Approximate values: calculated results with some random noise added.

When calcium incorporated on the gallium sublattice paired with silicon incorporated on the gallium sublattice in monoclinic Ga$_{2}$O$_{3}$ is treated with approximate HSE06, the binding energy (positive if they attract) (between neutral defects) is 4.04 eV.
Property: binding energy (positive if they attract) (between neutral defects); system: magnesium incorporated on the silicon sublattice paired with magnesium incorporated on the silicon sublattice in 4H-SiC (P6$_{3}$mc) (remark: Mg_Si–Mg_Si can rearrange into a lower defect); approximate HSE06 value: about -0.03 eV.
With exchange and correlation described by approximate HSE06, the binding energy (positive if they attract) (between neutral defects) for carbon incorporated on the oxygen sublattice paired with tin incorporated on the silicon sublattice in α-quartz SiO$_{2}$ (P3$_{2}$21) is 0.0 eV.
Here the binding energy (positive if they attract) (between neutral defects) for substitutional gold paired with substitutional boron in Si is given by approximate HSE06 as about 0.36 eV.
At the approximate HSE06 level, the binding energy (positive if they attract) (between neutral defects) for germanium incorporated on the silicon sublattice paired with sulfur incorporated on the carbon sublattice in 4H-SiC is about -0.27 eV.
Q: What is the approximate HSE06 binding energy (positive if they attract) (between neutral defects) for yttrium incorporated on the aluminum sublattice paired with a nitrogen interstitial in AlN? A: 0.55 eV.
Approximate HSE06 binding energy (positive if they attract) (between neutral defects) for silicon incorporated on the scandium sublattice paired with the hydrogen interstitial in C-type Sc$_{2}$O$_{3}$: about 3.22 eV.
The binding energy (positive if they attract) (between neutral defects) that approximate HSE06 assigns to the hydrogen interstitial paired with the hydrogen interstitial in zircon-type ZrSiO$_{4}$ is 3.63 eV.
Question: For B on Si's site next to Mg on Si's site in 4H-SiC (P63mc) (remark: B_Si–Mg_Si can rearrange into a lower defect), what is the binding energy (positive if they attract) (between neutral defects) in approximate HSE06? Answer: 0.97 eV.
Going by approximate HSE06, the binding energy (positive if they attract) (between neutral defects) for the fluorine interstitial paired with the oxygen interstitial in 4H-SiC should be 1.98 eV.
Our approximate HSE06 estimate of the binding energy (positive if they attract) (between neutral defects) for Cl on Se's site next to a vacancy of W in 2H-WSe2 (P63/mmc) is about 2.43 eV.
The predicted binding energy (positive if they attract) (between neutral defects) for phosphorus incorporated on the silicon sublattice paired with the oxygen interstitial in zincblende SiGe (ordered alloy structure) (remark: P_Si–O_i(+1) can rearrange into a lower defect; P_Si(+1) can rearrange into a lower defect), using approximate HSE06, is about 0.10 eV.
According to approximate HSE06, the binding energy (positive if they attract) (between neutral defects) for chlorine incorporated on the oxygen sublattice paired with indium incorporated on the gallium sublattice in monoclinic Ga$_{2}$O$_{3}$ equals about 0.26 eV.
What does approximate HSE06 give for the binding energy (positive if they attract) (between neutral defects) of carbon incorporated on the sulfur sublattice paired with a molybdenum monovacancy in 2H-MoS$_{2}$ (P6$_{3}$/mmc) (remark: C_S–v_Mo can rearrange into a lower defect)? 2.45 eV.
Note on the hydrogen interstitial paired with an oxygen interstitial in bixbyite In$_{2}$O$_{3}$: binding energy (positive if they attract) (between neutral defects) with approximate HSE06 is 0.27 eV.
